triclinic Ag$_{2}$CdAlF$_{7}$ [P$\bar{1}$, #2] by ML-hybrid DFT (HSE06) => electronic contribution to the polarizability 11.3 Å³ per formula unit
hexagonal K$_{4}$UO$_{5}$ [P6$_{3}$/m, #176] by ML-DFT (r2SCAN) => electronic contribution to the polarizability 18.5 Å³ per formula unit
monoclinic Ba$_{3}$Cu$_{2}$HfO$_{9}$ [C2, #5] by ML-r2SCAN+U and HSE06 => electronic contribution to the polarizability 32.1 Å³ per formula unit
rhombohedral CuAlSiO$_{4}$ [R3c, #161] by ML-hybrid DFT (HSE06) => electronic contribution to the polarizability 7.8 Å³ per formula unit
LiVCu2TeSeS2 [Pm] by ML-DFT (r2SCAN) => electronic contribution to the polarizability 27.3 Å³ per formula unit
Ga2Al2Rh2O9 [Pbam] by ML-DFT (r2SCAN) => electronic contribution to the polarizability 20.5 Å³ per formula unit
åkermanite (dicalcium magnesium disilicate) by ML-hybrid DFT (HSE06) => electronic contribution to the polarizability 12.9 Å³ per formula unit
ScCr(AlO3)2 [R-3] by ML-r2SCAN+U and HSE06 => electronic contribution to the polarizability 11.1 Å³ per formula unit
Ag2MnGeS4 [Pmn21] by ML-r2SCAN and PBEsol+U => electronic contribution to the polarizability 28.0 Å³ per formula unit
triclinic Y$_{3}$AuO$_{6}$ [P$\bar{1}$, #2] by ML-DFT (r2SCAN) => electronic contribution to the polarizability 17.7 Å³ per formula unit
Cs4Li2TeO6 [P-31m] by ML-hybrid DFT (HSE06) => electronic contribution to the polarizability 23.5 Å³ per formula unit
SrAu2SnSe3S [P1] by ML-r2SCAN and r2SCAN+rVV10 => electronic contribution to the polarizability 34.2 Å³ per formula unit
orthorhombic FeCrV$_{2}$O$_{8}$ [Pnma, #62] by ML-hybrid DFT (HSE06) => electronic contribution to the polarizability 19.6 Å³ per formula unit
MgO2 [C2/c] by ML-DFT (r2SCAN) => electronic contribution to the polarizability 2.69 Å³ per formula unit
Al4GeO7 [Pmn21] by ML-DFT (r2SCAN) => electronic contribution to the polarizability 14.4 Å³ per formula unit
triclinic AsWSO$_{4}$ [P1, #1] by ML-hybrid DFT (HSE06) => electronic contribution to the polarizability 13.3 Å³ per formula unit
KMnO(BO3) [Pnma] by ML-r2SCAN+U and HSE06 => electronic contribution to the polarizability 9.3 Å³ per formula unit
monoclinic Ni$_{26}$PdO$_{44}$ [C2/m, #12] by ML-r2SCAN+U and HSE06 => electronic contribution to the polarizability 68 Å³ per formula unit
tetragonal SnBe$_{2}$O$_{4}$ [P4$_{2}$/mbc, #135] by ML-hybrid DFT (HSE06) => electronic contribution to the polarizability 6.8 Å³ per formula unit
cubic Lu$_{2}$Zr$_{2}$O$_{7}$ [Fd$\bar{3}$m, #227] by ML-PBEsol+U => electronic contribution to the polarizability 18.3 Å³ per formula unit
orthorhombic NiZnPtO$_{4}$ [Imma, #74] by ML-DFT (r2SCAN) => electronic contribution to the polarizability 11.1 Å³ per formula unit
tetragonal tungsten tetrabromide oxide (WOBr$_{4}$) [I4, #79] by ML-DFT (r2SCAN) => electronic contribution to the polarizability 23.9 Å³ per formula unit
LuGe2O5F [Pnma] by ML-hybrid DFT (HSE06) => electronic contribution to the polarizability 10.9 Å³ per formula unit
trigonal Li$_{2}$MgHfNb$_{2}$W$_{3}$O$_{18}$ [P3, #143] by ML-hybrid DFT (HSE06) => electronic contribution to the polarizability 39.1 Å³ per formula unit
rhombohedral LiMg$_{3}$SbO$_{6}$ [R$\bar{3}$c, #167] by ML-DFT (r2SCAN) => electronic contribution to the polarizability 11.8 Å³ per formula unit
tetragonal Li$_{16}$Hf$_{8}$Si$_{7}$SnSe$_{5}$S$_{35}$ [P4/nmm, #129] by ML-hybrid DFT (HSE06) => electronic contribution to the polarizability 85 Å³ per formula unit
monoclinic SrSnTeO$_{6}$ [C2/c, #15] by ML-hybrid DFT (HSE06) => electronic contribution to the polarizability 12.9 Å³ per formula unit
GdMg2S4 [C2/c] by ML-hybrid DFT (HSE06) => electronic contribution to the polarizability 22.0 Å³ per formula unit
cubic dicalcium diarsenate (Ca$_{2}$As$_{2}$O$_{7}$) [Fd$\bar{3}$m, #227] by ML-DFT (r2SCAN) => electronic contribution to the polarizability 14.3 Å³ per formula unit
BaAg(SeO3)2 [C2/c] by ML-r2SCAN and HSE06 => electronic contribution to the polarizability 20.0 Å³ per formula unit
hexagonal YSbO$_{4}$ [P6/mmm, #191] by ML-hybrid DFT (HSE06) => electronic contribution to the polarizability 8.7 Å³ per formula unit
monoclinic Al$_{5}$Sb$_{4}$P [C2, #5] by ML-r2SCAN and r2SCAN+rVV10 => electronic contribution to the polarizability 47.3 Å³ per formula unit